Estimates, from a fitted model

For each compound: ML-estimated melting point [K]; ML-estimated bulk modulus K [GPa]; ML-estimated average volume per atom [Å³ per atom]
K2Pt3S4: 1163 26.0 23.6
As8S3: 637 18.2 24.1
EuSn: 1453 39.1 31.5
Lu2HgO4: 1916 130 14.19
Rb2W2O7: 1147 54 15.44
monoclinic Sr2MoO5 (C2/m): 1715 69 15.15
ScAg2F5: 917 57 14.14
CaCu2: 981 64 18.38
hexagonal Pr5Sn3 (P63/mcm): 1867 52 31.4
SbF5: 374 14.2 15.06
Ba2O: 1210 15.9 41.3
cubic Na3PrCl6 (Fm-3m): 865 21.7 26.1
Tl2Co2S3Cl18: 438 12.7 26.9
KTiP2Se7: 857 17.7 26.9
AsCl3O: 288 9.3 24.6
NaI2: 555 11.2 39.1